Surrogate-model predictions

We ran estimated r²SCAN+rVV10 on Na(100) on top of AlInP2(112) [zincblende (110)] (remark: this method failed a lab check: work of separation) and found that its ideal work of separation (W_sep) is 1 J/m². We ran estimated r²SCAN+rVV10 on NbSb2(001) on top of PtSn(10-10) and found that its ideal work of separation (W_sep) is 2 J/m². We ran estimated r²SCAN+rVV10 on Ru2Si(010) on top of Rb2TeCl6(110) (remark: this method failed a lab check: work of separation) and found that its ideal work of separation (W_sep) is 0.8 J/m². We ran estimated r²SCAN+rVV10 on Ta2AlC(0001) on top of MgPd(110) and found that its ideal work of separation (W_sep) is 3.6 J/m². When MnO2(100) on top of RbCaF3(100) is calculated with estimated r²SCAN+rVV10, the ideal work of separation (W_sep) is 0.8 J/m². We ran estimated r²SCAN+rVV10 on Ti3Ge(110) on top of HfRu(110) and found that its ideal work of separation (W_sep) is 3.5 J/m². When Si2CN4(100) on top of PbTe(100) is calculated with estimated r²SCAN+rVV10, the ideal work of separation (W_sep) is 0.5 J/m². We ran estimated r²SCAN+rVV10 on Im-3m Li(110) on Fd-3m LaRh2(111) and found that its ideal work of separation (W_sep) is 1.7 J/m².